V5W2Cr (I4/mmm, no. 139); ML-DFT (r2SCAN); shear modulus G 50 GPa
Co3NiRh4 (I4/mmm); ML-DFT (r2SCAN); shear modulus G 102 GPa
Mg5Ag15Ge3Au (C2/m, no. 12); ML-DFT (r2SCAN); shear modulus G 23.7 GPa
Ac3InGa5O14 (P321, no. 150); ML-r2SCAN+U; shear modulus G 47.0 GPa
Cd4Nb2O9 (P-3c1, no. 165); ML-DFT (r2SCAN); shear modulus G 41.4 GPa
H33C32BrO8 (R-3m); ML-DFT (PBEsol); shear modulus G 4.9 GPa
Zr3Zn3N (Fd-3m); ML-DFT (r2SCAN); shear modulus G 89 GPa
Li4HgTeO6 (C2, no. 5); ML-DFT (r2SCAN); shear modulus G 34.5 GPa
Ca3N2 (Ia-3); ML-DFT (r2SCAN); shear modulus G 36.4 GPa
Sc2CdCu5RuO7 (Immm, no. 71); ML-DFT (r2SCAN); shear modulus G 43.1 GPa
C9H9N3O4 (P-1, no. 2); ML-r2SCAN+rVV10; shear modulus G 6.5 GPa
ThRu2B2 (Fddd, no. 70); ML-DFT (r2SCAN); shear modulus G 57 GPa